Estimated by a model fitted to DFT

monoclinic NbTe2(20-1)/hexagonal Zr(0001) stack
functional: surrogate r²SCAN+rVV10
interface separation energy: 2.1 J/m²

fcc Pb(100)/tetragonal Cu2HgSiTe4(103) stack
functional: surrogate r²SCAN+rVV10
remark: this method failed a lab check: work of separation
interface separation energy: 0.6 J/m²

hexagonal TaSi2(0001)/trigonal CaMg2N2(0001) stack
functional: surrogate r²SCAN+rVV10
remark: this method failed a lab check: work of separation
interface separation energy: 1.6 J/m²

hexagonal YB2(10-11)/trigonal SnSe2(0001) stack
functional: surrogate r²SCAN+rVV10
remark: this method failed a lab check: work of separation
interface separation energy: 2.2 J/m²

hexagonal ZnO(0001)B/trigonal ZrSe2(0001) stack
functional: surrogate r²SCAN+rVV10
interface separation energy: 0.6 J/m²

Fd-3m YRh2(110) on Cmcm TaB(010)
functional: surrogate r²SCAN+rVV10
interface separation energy: 4.9 J/m²

hexagonal YB2(10-11)/cubic La(110) stack
functional: surrogate r²SCAN+rVV10
interface separation energy: 1.9 J/m²

rutile IrO2(110)/tetragonal InGaSb2(100) [zincblende (110)] stack
functional: surrogate r²SCAN+rVV10
remark: this method failed a lab check: work of separation
interface separation energy: 1.9 J/m²

cubic Nb3Sn(100)/cubic AlP(110) stack
functional: surrogate r²SCAN+rVV10
remark: this method failed a lab check: work of separation
interface separation energy: 2.2 J/m²

B2 VTc(100)/cubic Ni3Ge(111) stack
functional: surrogate r²SCAN+rVV10
interface separation energy: 4.4 J/m²

cubic LaSe(100)/orthorhombic Cr3C2(001) stack
functional: surrogate r²SCAN+rVV10
interface separation energy: 2.1 J/m²

hexagonal WC(10-10)/rhombohedral BiI3(01-12) stack
functional: surrogate r²SCAN+rVV10
remark: this method failed a lab check: work of separation
interface separation energy: 0.5 J/m²

D03 Fe3Al(100)/orthorhombic Ta3N5(001) stack
functional: surrogate r²SCAN+rVV10
remark: this method failed a lab check: work of separation
interface separation energy: 3.1 J/m²

tetragonal MnIr(101)/cubic TiIr3(111) stack
functional: surrogate r²SCAN+rVV10
interface separation energy: 5.5 J/m²

P63/mmc Sr(10-11) on P-3m1 CaCd2P2(10-11)
functional: surrogate r²SCAN+rVV10
remark: this method failed a lab check: work of separation
interface separation energy: 1.5 J/m²

P63/mmc V2AlC(10-10) on P42/nmc ZrO2(100)
functional: surrogate r²SCAN+rVV10
remark: this method failed a lab check: work of separation
interface separation energy: 1.1 J/m²

trigonal Ta2C(01-11)/orthorhombic Cu3Sn(001) stack
functional: surrogate r²SCAN+rVV10
interface separation energy: 2.8 J/m²

α-W(110)/trigonal SiTe2(01-11) stack
functional: surrogate r²SCAN+rVV10
interface separation energy: 3.2 J/m²

α-Al(111)/SnSe(100) (Pnma) stack
functional: surrogate r²SCAN+rVV10
remark: this method failed a lab check: work of separation
interface separation energy: 0.6 J/m²

hexagonal Co(0001)/cubic RhSi(111) stack
functional: surrogate r²SCAN+rVV10
interface separation energy: 3.7 J/m²

α-Ti2Se(010)/tetragonal Ti4O5(101) stack
functional: surrogate r²SCAN+rVV10
interface separation energy: 3.1 J/m²

cubic TiRu(100)/zinc-blende ZnTe(100) stack
functional: surrogate r²SCAN+rVV10
remark: this method failed a lab check: work of separation
interface separation energy: 2.1 J/m²

I41md NbAs(001) on P63/mmc Tc(0001)
functional: surrogate r²SCAN+rVV10
interface separation energy: 4.8 J/m²

Cmcm BaPd(010) on P4/mmm MnAl(001)
functional: surrogate r²SCAN+rVV10
interface separation energy: 1.7 J/m²

Pu2C3-type Y2C3(110)/rhombohedral Ni3S2(01-12) stack
functional: surrogate r²SCAN+rVV10
interface separation energy: 2.7 J/m²

tetragonal YSi2(001)/cubic Si(100) stack
functional: surrogate r²SCAN+rVV10
remark: this method failed a lab check: work of separation
interface separation energy: 3 J/m²

cubic NdSe(100)/tetragonal Ba2SnO4(001) stack
functional: surrogate r²SCAN+rVV10
remark: this method failed a lab check: work of separation
interface separation energy: 1.2 J/m²

C15 LuIr2(111)/hexagonal GaN(10-10) stack
functional: surrogate r²SCAN+rVV10
remark: this method failed a lab check: work of separation
interface separation energy: 2.8 J/m²

monoclinic Ni3Sn4(100)/tetragonal BiOF(001) stack
functional: surrogate r²SCAN+rVV10
remark: this method failed a lab check: work of separation
interface separation energy: 0.8 J/m²

Pm-3m LaPb3(110) on Fm-3m Pt(111)
functional: surrogate r²SCAN+rVV10
interface separation energy: 3 J/m²

tetragonal Sn(110)/hexagonal BaAg5(10-10) stack
functional: surrogate r²SCAN+rVV10
interface separation energy: 1.5 J/m²

cubic LaPb3(100)/kesterite Cu2ZnSnS4(100) stack
functional: surrogate r²SCAN+rVV10
remark: this method failed a lab check: work of separation
interface separation energy: 1.4 J/m²